Output of a DFT surrogate for materials that may not exist:

CrRh6Ga [P4/mmm] / ML-r²SCAN / plasma frequency: 4.53 eV
Ti$_{3}$Nb$_{2}$AlRu$_{3}$ [P$\bar{3}$m1] / ML-r²SCAN / plasma frequency: 3.06 eV
La$_{4}$YbZn$_{2}$InP$_{4}$O$_{4}$ [P$\bar{4}$m2] / ML-r²SCAN / plasma frequency: 1.12 eV
LaMg$_{3}$Rh [P2$_{1}$/m] / ML-r²SCAN / plasma frequency: 3.20 eV
Y2AlZn4Co6Si [I4mm] / ML-r²SCAN, from the Fermi surface / mean plasma frequency: 2.63 eV
Ba$_{2}$ZnGa$_{4}$Al$_{3}$ [Pbca] / ML-r²SCAN / plasma frequency: 3.54 eV
La2HfAl6Si4 [R-3m] / ML-r²SCAN / plasma frequency: 3.93 eV
TaFe$_{2}$Mn$_{2}$ [I4/mmm] / ML-r²SCAN / plasma frequency: 3.29 eV
Ba$_{6}$Sr$_{3}$La$_{4}$Pu$_{2}$ [R3c] / ML-r²SCAN / plasma frequency: 1.02 eV
Cr4Al3Ge5 [P4/mmm] / ML-r²SCAN / plasma energy in r2SCAN: 2.52 eV
GeLaAu2Zn2 [P-3m1] / ML-r²SCAN / plasma frequency: 4.84 eV
TiW2B4 [Immm] / ML-r²SCAN / plasma energy in r2SCAN: 5.69 eV